Estimates from a network trained on simulations for real and hypothetical materials:

Q: What does ML-DFT-r2SCAN give for amorphous Si-La-Sc-O (cation ratio Si:La:Sc = 76:22:2) (remark: a learned potential made the glass)?
A: The predicted Eg including tail states is 4.51 eV.

Q: What does ML-r²SCAN+D3 give for amorphous As-Se-Te-Ga (43 at.% Se, 10 at.% Te and 4 at.% Ga, balance As) (remark: a learned potential made the glass)?
A: The predicted electronic band gap ignoring tail states is 1.46 eV.

Task: estimate the ML-DFT-HSE06 result for amorphous SiSrScON (23 at.% Si, 8.6 at.% Sr, 7.4 at.% Sc, 51.9 at.% O and 9.2 at.% N) (remark: a learned potential made the glass).
Answer: predicted Eg including tail states 4.66 eV

Task: estimate the ML-r²SCAN+D3 result for amorphous Ge38Sb19S43 (remark: a learned potential made the glass).
Answer: predicted electronic band gap ignoring tail states 1.36 eV

Task: estimate the ML-DFT-r2SCAN result for amorphous As57Mg31Ti12 oxide (remark: a learned potential made the glass).
Answer: predicted Eg including tail states 3.21 eV

Task: estimate the ML-DFT-HSE06 result for amorphous aluminum magnesium silicon yttrium oxide (Al0.34Mg0.33Si0.28Y0.05O1.475) (remark: a learned potential made the glass).
Answer: predicted Eg including tail states 5.29 eV

Task: estimate the ML-DFT-r2SCAN result for amorphous aluminum silicon scandium magnesium oxide (Al0.36Si0.28Sc0.26Mg0.1O1.59) (remark: a learned potential made the glass).
Answer: predicted Eg including tail states 4.26 eV

Q: What does ML-DFT-HSE06 give for amorphous Al79Sr15Si4Ta2 oxide (remark: a learned potential made the glass)?
A: The predicted Eg including tail states is 5.16 eV.

Task: estimate the ML-DFT-HSE06 result for amorphous SiScTiYON (14.2 at.% Si, 13.4 at.% Sc, 6.7 at.% Ti, 5.1 at.% Y, 41.7 at.% O and 18.7 at.% N) (remark: a learned potential made the glass).
Answer: predicted Eg including tail states 3.47 eV

Task: estimate the ML-DFT-r2SCAN result for amorphous aluminum strontium oxide (Al0.74Sr0.26O1.37) (remark: a learned potential made the glass).
Answer: predicted Eg including tail states 3.94 eV

Q: What does ML-DFT-r2SCAN give for amorphous aluminum tantalum silicon oxide (Al0.58Ta0.36Si0.06O1.89) (remark: a learned potential made the glass)?
A: The predicted Eg including tail states is 3.84 eV.

Task: estimate the ML-DFT-HSE06 result for amorphous O-Si-Sb (22 at.% Si and 17 at.% Sb, balance O) (remark: a learned potential made the glass).
Answer: predicted electronic band gap ignoring tail states 4.04 eV

Q: What does ML-DFT-HSE06 give for amorphous SiSrYON (20.1 at.% Si, 18 at.% Sr, 3.8 at.% Y, 46.5 at.% O and 11.6 at.% N) (remark: a learned potential made the glass)?
A: The predicted Eg including tail states is 4.11 eV.

Q: What does ML-DFT-HSE06 give for amorphous SiAlTaON (15.2 at.% Si, 14.8 at.% Al, 8 at.% Ta, 40.9 at.% O and 21.1 at.% N) (remark: a learned potential made the glass)?
A: The predicted Eg including tail states is 3.66 eV.

Task: estimate the ML-DFT-HSE06 result for amorphous Si53Ta32Ti15 oxynitride with 19% N (remark: a learned potential made the glass).
Answer: predicted Eg including tail states 3.42 eV

Task: estimate the ML-DFT-HSE06 result for amorphous Se-As-Ge-Te (29 at.% As, 21 at.% Ge and 6 at.% Te, balance Se) (remark: a learned potential made the glass).
Answer: predicted electronic band gap ignoring tail states 1.92 eV

Q: What does ML-r²SCAN+D3 give for amorphous Sb18Se82 (remark: a learned potential made the glass)?
A: The predicted electronic band gap ignoring tail states is 1.12 eV.

Q: What does ML-DFT-HSE06 give for amorphous Se-Te-Sb (36 at.% Te and 15 at.% Sb, balance Se) (remark: a learned potential made the glass)?
A: The predicted electronic band gap ignoring tail states is 1.34 eV.

Q: What does ML-DFT-HSE06 give for amorphous Mg47As38Al15 oxide (remark: a learned potential made the glass)?
A: The predicted Eg including tail states is 4.70 eV.

Q: What does ML-r²SCAN+D3 give for amorphous Sb-As (42 at.% As, balance Sb) (remark: a learned potential made the glass)?
A: The predicted electronic band gap ignoring tail states is 1.07 eV.

Q: What does ML-DFT-HSE06 give for amorphous Te-Se-Si-Ga (24 at.% Se, 6 at.% Si and 5 at.% Ga, balance Te) (remark: a learned potential made the glass)?
A: The predicted electronic band gap ignoring tail states is 1.38 eV.

Q: What does ML-r²SCAN+D3 give for amorphous Ge24Se62Te14 (remark: a learned potential made the glass)?
A: The predicted electronic band gap ignoring tail states is 1.56 eV.

Q: What does ML-DFT-r2SCAN give for amorphous Si-Al-Ta-O (cation ratio Si:Al:Ta = 86:12:2) (remark: a learned potential made the glass)?
A: The predicted Eg including tail states is 4.79 eV.

Q: What does ML-DFT-HSE06 give for amorphous strontium aluminum silicon oxide (Sr0.5Al0.35Si0.15O1.325) (remark: a learned potential made the glass)?
A: The predicted Eg including tail states is 4.82 eV.

Task: estimate the ML-r²SCAN+D3 result for amorphous Se-Sb-Ge-Te (25 at.% Sb, 22 at.% Ge and 16 at.% Te, balance Se) (remark: a learned potential made the glass).
Answer: predicted electronic band gap ignoring tail states 1.23 eV

Task: estimate the ML-DFT-HSE06 result for amorphous La69Al31 oxynitride with 10% N (remark: a learned potential made the glass).
Answer: predicted Eg including tail states 4.04 eV

Task: estimate the ML-DFT-HSE06 result for amorphous silicon tantalum scandium oxide (Si0.55Ta0.37Sc0.08O2.145) (remark: a learned potential made the glass).
Answer: predicted Eg including tail states 5.11 eV

Q: What does ML-r²SCAN+D3 give for amorphous Si15Se56S29 (remark: a learned potential made the glass)?
A: The predicted electronic band gap ignoring tail states is 2.01 eV.

Task: estimate the ML-DFT-HSE06 result for amorphous SiAlLaTiON (19.7 at.% Si, 10.2 at.% Al, 5.5 at.% La, 1.1 at.% Ti, 60.3 at.% O and 3.2 at.% N) (remark: a learned potential made the glass).
Answer: predicted Eg including tail states 4.65 eV

Q: What does ML-DFT-HSE06 give for amorphous Se-S-As-Ga (20 at.% S, 9 at.% As and 8 at.% Ga, balance Se) (remark: a learned potential made the glass)?
A: The predicted electronic band gap ignoring tail states is 2.06 eV.

Task: estimate the ML-r²SCAN+D3 result for amorphous Te-Ge-As (11 at.% Ge and 10 at.% As, balance Te) (remark: a learned potential made the glass).
Answer: predicted electronic band gap ignoring tail states 0.94 eV

Task: estimate the ML-DFT-HSE06 result for amorphous silicon yttrium tantalum oxide (Si0.49Y0.41Ta0.1O1.845) (remark: a learned potential made the glass).
Answer: predicted Eg including tail states 5.43 eV